formula	symmetry	system	functional	E_f [eV]
CsCrF7	P21/c	neutral F vacancy, F-rich	ML-r2SCAN+rVV10	1.32